Gd5Al3O12 in C2 was studied in ML-r2SCAN, where its modulus of elasticity in tension equals 193 GPa.
Within ML-r2SCAN, Zn3Ag2 in R-3m is found to have a net spin moment of 0.00 μB per atom.